Output of a DFT surrogate

compound  symmetry  case  method  remark  result
amorphous Ge0.1As0.5Se0.03S0.37  -  -  an ML model of a learned potential  -  density (d) 3.53 g cm⁻³
LiCl  I41/amd  V_Li defect  ML-HSE06 hybrid DFT  further charges may be stable  trap level E_t − E_v (0/-1) 1.04 eV
In3ScCa6Ba2Sb4O24  P21/c  at 300 K  ML-r2SCAN meta-GGA  -  lattice thermal conductivity κ_l in the absence of isotopic disorder 3.06 W/(m K)
VTc(100) grown on TiO2(110) [P42/mnm]  -  -  ML-r2SCAN+rVV10  this method failed a lab check  work of separation W_sep 2.63 J/m^2
IrCo2Mn  Fm-3m  -  ML-r2SCAN meta-GGA  -  estimated band gap 0.00 eV
ZrIr2/3C-SiC(110) stack  -  -  ML-r2SCAN with HSE06 band edges  this method failed a lab check  barrier height Φ_Bn 0.67 eV
Pb3P4O13  P-1  -  ML-r2SCAN meta-GGA  -  α_V/3 at 300 K 10.6 ppm/°C
Ag3La4NaO8  Fmmm  at 300 K  ML-r2SCAN+rVV10  -  lattice thermal conductivity κ_l in the absence of isotopic disorder 3.2 W/(m K)
amorphous B0.37Si0.36Hf0.27O1.81  -  -  ML-r2SCAN+rVV10  a learned potential made the glass  mass per unit volume 3.97 g cm⁻³
Ti5Sn3/c-BN(001) stack  -  -  ML-r2SCAN with HSE06 band edges  this method failed a lab check  barrier height Φ_Bn 2.92 eV
β-Al0.25In0.25Ga1.5O3/β-(Al0.75Lu0.25)2O3 heterojunction, (−201) orientation, at the in-plane lattice constant of β-Al2O3  -  -  an ML model of a dielectric-dependent hybrid + spin-orbit coupling  this method failed a lab check  ΔE_c (β-Al1.5Lu0.5O3 relative to β-Al0.25In0.25Ga1.5O3) 1.78 eV
amorphous Zn0.45Ge0.35W0.15Sn0.05O1.7  -  -  ML-r2SCAN+rVV10  a learned potential made the glass  formation energy per atom -1.80 eV atom⁻¹
Co6NbTa  Pmm2  -  ML-PBEsol + spin-orbit coupling  -  intrinsic resistivity at 300 K 55 μΩ cm
AuSr gate electrode on a-Al2O3, with 4.5 interfacial O atoms per nm²  -  -  ML-r2SCAN meta-GGA  a learned potential made the glass  rigid work of separation 2.40 J/m^2
ZrW2O8  P213  -  ML-r2SCAN+U  -  modulus of rigidity (G) 30.7 GPa
monolayer antimonene on Cu(100)  -  -  ML-r2SCAN+rVV10 with HSE06 band edges  this method failed a lab check  barrier height Φ_Bn 0.74 eV
CoSi2(110)–ML WSi2N4 interface  -  -  ML-r2SCAN+rVV10 with HSE06 band edges  this method failed a lab check  barrier height Φ_Bn 1.78 eV
Mn dissolved in Ag at 650 K  -  -  ML-r2SCAN meta-GGA  -  Gibbs energy of GB segregation -0.01 eV
Pt5Ga3/InP(110) stack  -  -  ML-r2SCAN with HSE06 band edges  this method failed a lab check  barrier height Φ_Bn 0.35 eV
Ca2N–ML HfS2 interface  -  -  ML-r2SCAN+rVV10 with HSE06 band edges  this method failed a lab check  barrier height Φ_Bn 0.17 eV
WCu7Sr16O28  P1  -  ML-r2SCAN+U and HSE06  -  total (electronic + ionic) dielectric constant 15.3
P63/mmc PtSn(10-10) on C2/c LiTa3O8(110)  -  -  ML-r2SCAN+rVV10  this method failed a lab check  work of separation W_sep 0.54 J/m^2
Al3Ta3Lu2Ca6O21  P21/c  -  ML-r2SCAN+U  without LO-TO splitting  top zone-centre optical mode 862 cm⁻¹
Cd3Ca2Se5  I-4m2  -  ML-r2SCAN+rVV10  without LO-TO splitting  top zone-centre optical mode 256 cm⁻¹
ZnNiRu2C  P6mm  -  ML-r2SCAN meta-GGA  -  formation energy from the elements 0.02 eV atom⁻¹
Nb2CS2–ML GaTe interface  -  -  ML-r2SCAN+rVV10 with HSE06 band edges  this method failed a lab check  barrier height Φ_Bn 1.74 eV
MoPO4  Cmcm  -  ML-HSE06 hybrid DFT  -  estimated band gap 3.65 eV
Mg2TiSn5O13  I213  -  ML-r2SCANh  -  total (electronic + ionic) dielectric constant 14.9
(010) In6RhY2 surface  Cmmm  -  ML-RPBE  -  DFT-RPBE adsorption energy E_ads of H -0.01 eV
(001) Er2Ba3O5I2 surface  I4/mmm  from the bulk band edges  ML-HSE06 hybrid DFT  4f levels left out  ionization energy 6.76 eV
amorphous Sn70As18Al12 oxide  -  -  ML-r2SCAN meta-GGA  a learned potential made the glass  static relative permittivity 13.2
Nb6AlCuTeAs2S13  P-1  neutral Cu vacancy, Cu-rich  ML-r2SCAN meta-GGA  -  E_f 0.87 eV